a-P₀.₄₂Ti₀.₃₉Al₀.₁₉O₂.₁₁₅ / ML-r2SCAN+rVV10 (remark: a learned potential made the glass) / energy of formation -2.91 eV atom⁻¹
amorphous As22Ge8Sb12Zr58 / ML-r2SCAN+rVV10 (remark: a learned potential made the glass) / energy of formation -0.84 eV atom⁻¹
a-Ge₀.₃₆Si₀.₂₄Ti₀.₂₄Ta₀.₁₆O₂.₀₈ / ML-r2SCAN+rVV10 (remark: a learned potential made the glass) / energy of formation -2.59 eV atom⁻¹
amorphous C63La29Al8 oxide / ML-r2SCAN+rVV10 (remark: a learned potential made the glass) / energy of formation -2.83 eV atom⁻¹
a-Al₀.₇₈Ca₀.₁₄Ge₀.₀₈O₁.₄₇ / ML-r2SCAN+rVV10 (remark: a learned potential made the glass) / energy of formation -3.10 eV atom⁻¹
a-Si₀.₀₈Se₀.₉₂ / ML-r2SCAN+rVV10 (remark: a learned potential made the glass) / energy of formation -0.02 eV atom⁻¹
a-NbTiSiOxNy (Nb:Ti:Si = 80:14:6, O:N = 94:6) / ML-r2SCAN+rVV10 (remark: a learned potential made the glass) / energy of formation -2.81 eV atom⁻¹
a-Hf₀.₃₅Al₀.₂₆La₀.₂₁Pb₀.₁₈O₁.₅₈₅ / ML-r2SCAN+rVV10 (remark: a learned potential made the glass) / energy of formation -3.26 eV atom⁻¹
a-La₀.₄₉Hf₀.₂₅Zn₀.₁₄B₀.₁₂O₁.₅₅₅ / ML-r2SCAN+rVV10 (remark: a learned potential made the glass) / energy of formation -3.40 eV atom⁻¹
a-In₀.₂Sb₀.₂₈Se₀.₅₂ / ML-r2SCAN+rVV10 (remark: a learned potential made the glass) / energy of formation -0.30 eV atom⁻¹
a-SiGeOxNy (Si:Ge = 59:41, O:N = 55:45) / ML-r2SCAN+rVV10 (remark: a learned potential made the glass) / energy of formation -1.60 eV atom⁻¹
amorphous Zn47Co47B6 oxide / ML-r2SCAN+rVV10 (remark: a learned potential made the glass) / energy of formation -1.66 eV atom⁻¹
a-Nb₀.₅₆Hf₀.₄₄O₂.₂₈ / ML-r2SCAN+rVV10 (remark: a learned potential made the glass) / energy of formation -3.20 eV atom⁻¹
a-Ba₀.₂₆Se₀.₄₇S₀.₂₇ / ML-r2SCAN+rVV10 (remark: a learned potential made the glass) / energy of formation -0.97 eV atom⁻¹
amorphous Se48Ga46Zn6 oxide / ML-r2SCAN+rVV10 (remark: a learned potential made the glass) / energy of formation -1.53 eV atom⁻¹
a-Ag₀.₃₅Ga₀.₂Si₀.₄₅ / ML-r2SCAN+rVV10 (remark: a learned potential made the glass) / energy of formation 0.27 eV atom⁻¹